Values estimated by a neural network for real and hypothetical materials:

Ca$_{5}$Ga$_{4}$Al [No. 123] by ML-DFT-r2SCAN => plasma frequency ω$_{p}$ 6.10 eV
Ga$_{4}$Nb$_{2}$In [No. 12] by ML-DFT-r2SCAN => plasma frequency ω$_{p}$ 3.58 eV
La$_{2}$Pd$_{5}$Al$_{5}$ [No. 115] by ML-DFT-r2SCAN => plasma frequency ω$_{p}$ 3.89 eV
Y$_{3}$LaCa$_{12}$ [No. 123] by ML-DFT-r2SCAN => plasma frequency ω$_{p}$ 2.02 eV
Ag$_{8}$Bi$_{2}$Ga [No. 12] by ML-DFT-r2SCAN => plasma frequency ω$_{p}$ 4.95 eV
Ca2Al3Cr6C28 [P6/mmm] by ML-DFT-r2SCAN => plasma frequency ω$_{p}$ 2.07 eV
Pd$_{2}$AlGe$_{2}$ [No. 164] by ML-DFT-r2SCAN => Drude plasma frequency calculated with r2SCAN 5.35 eV
Ti$_{2}$MgB$_{2}$ [No. 187] by ML-DFT-r2SCAN => Drude plasma frequency calculated with r2SCAN 3.65 eV
Ca$_{2}$Ge$_{4}$GaSn$_{3}$ [No. 115] by ML-DFT-r2SCAN => plasma frequency ω$_{p}$ 5.33 eV
Y$_{2}$MgBa$_{4}$Si$_{3}$ [No. 115] by ML-DFT-r2SCAN => plasma frequency ω$_{p}$ 1.68 eV
Ca$_{3}$NiZn$_{8}$ [No. 160] by ML-DFT-r2SCAN => plasma frequency ω$_{p}$ 4.03 eV
La$_{2}$CuGa$_{3}$Ge$_{4}$ [No. 99] by ML-DFT-r2SCAN => plasma frequency ω$_{p}$ 4.71 eV
Ni$_{3}$AgZn$_{4}$ [No. 166] by ML-DFT-r2SCAN => plasma frequency ω$_{p}$ 6.33 eV
TaNbW [Fmm2] by ML-r2SCAN, from the Fermi surface => directionally averaged Drude plasma energy 7.58 eV
Ba3Al2SnSi [P4/m] by ML-DFT-r2SCAN => plasma frequency ω$_{p}$ 1.86 eV
Sc$_{2}$Fe$_{2}$Si$_{2}$C [No. 12] by ML-DFT-r2SCAN => plasma frequency ω$_{p}$ 2.10 eV
Pd$_{8}$InTe$_{2}$ [No. 12] by ML-DFT-r2SCAN => plasma frequency ω$_{p}$ 3.77 eV
TlZrNd [Pnma] by ML-DFT-r2SCAN => plasma frequency ω$_{p}$ 1.92 eV
La$_{16}$In$_{6}$Co$_{7}$Ir [No. 115] by ML-DFT-r2SCAN => plasma frequency ω$_{p}$ 1.80 eV
Ca$_{5}$Sb$_{3}$ [No. 193] by ML-r2SCAN+rVV10 => plasma frequency ω$_{p}$ 0.54 eV
YBi3S4 [Pm-3n] by ML-DFT-r2SCAN => Drude plasma frequency calculated with r2SCAN 4.47 eV
Pd6SiAs [P4/mmm] by ML-DFT-r2SCAN => plasma frequency ω$_{p}$ 3.48 eV
KEuPd2F8 [I422] by ML-DFT-r2SCAN => plasma frequency ω$_{p}$ 0.36 eV
Sr$_{2}$NiZr$_{2}$ [No. 12] by ML-DFT-r2SCAN => plasma frequency ω$_{p}$ 2.03 eV